formula, symmetry, case, functional, remark, result
Rb2KReO4, P-1, -, ML-HSE06, -, predicted band gap 2.85 eV
BaSnO3(110) (Pm-3m) with an AlPO4(0001) (P3121) overlayer, -, -, ML-r²SCAN+rVV10, this method failed a lab check, interface separation energy 2.27 J m⁻²
tetragonal Cs2HgS2(1 1 0), I4/mmm, from the bulk band edges, ML-r2SCAN, -, ionization energy 4.46 eV
amorphous N58La42 oxide, -, -, ML-r²SCAN+rVV10, a learned potential made the glass, tensile modulus 51.3 GPa
monoclinic Ti2WO7, C2/m, -, ML-r²SCAN+rVV10, -, effective mass of holes 3.14 mₑ
cubic ordered AlAs0.875P0.125, F-43m, Ga dopant on a P site (Ga_P), ML-r²SCAN with HSE06 band edges, further charges may be stable, E(−1/0) - E_VBM 0.90 eV
amorphous Si93Ca4Y3 oxynitride with 76% N, -, -, ML-r²SCAN+rVV10, a learned potential made the glass, E_form -1.51 eV per atom
monoclinic Ag2Si4O9, P21/c, -, ML-r²SCAN+rVV10, -, shear elastic modulus 26.6 GPa
V2W4Mo3, P-3m1, -, ML-r2SCAN, without LO-TO splitting, ω_max(Γ) 301 cm-1
tetragonal Cr2Rh9Zn, P4/mmm, -, ML-r2SCAN, -, Drude plasma frequency 4.71 eV
cubic caesium hexafluorozirconate (Cs2ZrF6), Fm-3m, -, ML-evGW0, -, predicted band gap 11.26 eV
"VB/Si(111) metal-semiconductor junction, with As segregation", -, -, ML-r2SCAN, -, energy per unit interface area 1.77 J m⁻²
orthorhombic Th2TiN2, Immm, -, ML-r2SCAN, -, shear elastic modulus 77 GPa
trigonal Mg3In6O11, P-3m1, "Mg vacancy (V_Mg) diffusion, ion charge: 2, path: the easiest", ML-r²SCAN on a learned potential's paths, -, activation barrier for hopping 1.93 eV
MnZnCo4B3, R-3, -, ML-r2SCAN, -, room-temperature resistivity 46.4 μΩ-cm
LaScO3–NaNbO3 heterointerface on a (001) PbTiO3 substrate, -, -, an ML model of a dielectric-dependent hybrid+SOC, this method failed a lab check, band offset CBM(NaNbO3) − CBM(LaScO3) -2.98 eV